Machine-learning estimates, not calculations

{"formula": "zinc-blende CdTe", "sg": "F-43m", "case": "N on the Te sublattice and Mg occupying one Cd site side by side", "xc": "ML-HSE06", "binding energy evaluated at the valence band's top [eV]": 0.32}
{"formula": "HfZrO4", "sg": "Pc", "case": "H interstitial beside Ga on the Hf site, an ordered alloy", "xc": "surrogate HSE06", "association energy for Ga_Hf(0) + H_i(+1) → Ga_Hf–H_i(+1) [eV]": 0.31}
{"formula": "diamond cubic Si", "sg": "Fd-3m", "case": "single Ag atom replacing Si next to one Se atom in place of a host Si atom", "xc": "ML-predicted HSE06", "remark": "shallow levels aren't counted", "transition level above valence band (0/-1) [eV]": 0.96}
{"formula": "ferroelectric orthorhombic HfO2", "case": "sodium substituting for hafnium next to a carbon atom at an interstitial site", "xc": "estimated HSE06", "remark": "shallow levels aren't counted", "transition level for +1/-3 relative to the VBM [eV]": 3.86}
{"formula": "wurtzite ZnO", "sg": "P63mc", "case": "Sr-on-Zn substitution adjacent to a vacant Zn site", "xc": "ML-predicted HSE06", "remark": "shallow levels aren't counted", "energy of the -1/-2 transition above the valence band top [eV]": 1.24}
{"formula": "bixbyite Y2O3", "case": "In on the Y sublattice and the Mo_Y substitutional defect on neighbouring sites", "xc": "surrogate HSE06", "E_B (neutral) [eV]": 0.14}
{"formula": "TaN", "sg": "P-6m2", "case": "Fe substituting Ta and migrating via a Ta vacancy, WC-type", "xc": "ML-r2SCAN", "migration enthalpy [eV]": 3.01}
{"formula": "diamond", "case": "single C interstitial and the Fe interstitial on neighbouring sites", "xc": "ML-HSE06", "remark": "shallow levels aren't counted", "depth of the +1/0 level below the CBM [eV]": 2.66}